Estimated by a model fitted to DFT

Task: estimate the ML-HSE06 result for Ti in interstitial configuration, q = +4 in wurtzite GaN.
Answer: migration barrier 1.84 eV

Task: estimate the ML-predicted HSE06 result for a nearest-neighbor pair of Te replacing a C atom and a Ni_Si substitution in 4H-SiC (P63mc).
Answer: binding energy with the Fermi level at the valence band's top 0.92 eV

Task: estimate the estimated HSE06 result for the nearest-neighbour pair of the Fe interstitial and a single O atom replacing As in zinc-blende GaAs (F-43m).
Answer: binding energy (positive if they attract) (O_As(0) + Fe_i(0) → O_As–Fe_i(0)) 0.81 eV

Q: What does ML-HSE06 give for a complex of substitutional Mo on the Al sublattice and a Mn interstitial in α-Al2O3 (remark: shallow levels aren't counted)?
A: The transition level above valence band (+5/+4) is 0.88 eV.

Task: estimate the ML-HSE06 result for the nearest-neighbour pair of F occupying one N site and one B atom in an interstitial position in bulk hexagonal BN (remark: shallow levels aren't counted).
Answer: location of ε(0/-1) above the valence band edge 3.82 eV

Q: What does surrogate HSE06 give for the W_Ga substitutional defect in the first coordination shell of Sb substituting for Zn in InGaZnO4 (P2/m) (an ordered alloy)?
A: The binding energy (positive if they attract) (Sb_Zn(+3) + W_Ga(+3) → Sb_Zn–W_Ga(+6)) is -2.32 eV.

Task: estimate the ML-HSE06 result for one K atom in place of a host Mg atom next to substitutional As on the Mg site in rock-salt MgO.
Answer: binding energy for E_F pinned at the valence band's top 0.35 eV

Q: What does estimated HSE06 give for B on the Ge sublattice immediately neighbouring Ru occupying one Ge site in Ge-I?
A: The defect-pair binding energy for B_Ge(-1) + Ru_Ge(+1) → B_Ge–Ru_Ge(0) is 0.26 eV.

Q: What does ML-predicted HSE06 give for the B_Si-C_N complex in β-Si3N4?
A: The energy gain upon B_Si(-1) + C_N(0) → B_Si–C_N(-1) is 0.25 eV.

Task: estimate the ML-predicted HSE06 result for a nearest-neighbor pair of O on the F site and a Mg_Ca substitution in alpha-CaF2.
Answer: binding energy of the complex formed via Mg_Ca(0) + O_F(+2) → Mg_Ca–O_F(+2) 0.57 eV

Task: estimate the ML-predicted HSE06 result for the +2 state of Sr_i in rutile SnO2.
Answer: diffusion barrier 0.68 eV

Q: What does estimated HSE06 give for Ge_int [0] in zinc-blende InP?
A: The diffusion barrier is 0.86 eV.

Q: What does ML-estimated HSE06 give for Fe on Ga's site next to Sc on Ga's site in beta-Ga2O3 (C2/m)?
A: The binding energy (positive if they attract) (Fe_Ga(+1) + Sc_Ga(0) → Fe_Ga–Sc_Ga(+1)) is 0.11 eV.

Q: What does ML-HSE06 give for an interstitial O atom and S occupying one O site on neighbouring sites in wurtzite ZnO?
A: The binding energy (positive if they attract) (S_O(+2) + O_i(+1) → S_O–O_i(+3)) is 1.19 eV.

Q: What does ML-estimated HSE06 give for the 1NN complex of one Ga atom in place of a host Mo atom with Sb occupying one Mo site in 2H-MoS2 (P63/mmc)?
A: The defect-pair binding energy for Ga_Mo(-2) + Sb_Mo(-1) → Ga_Mo–Sb_Mo(-3) is -0.65 eV.

Q: What does ML-estimated HSE06 give for Cu at a site normally held by Al paired with substitutional Mg on the La site at nearest-neighbour distance in rhombohedral LaAlO3 (remark: shallow levels aren't counted)?
A: The transition level above valence band (+1/0) is 0.41 eV.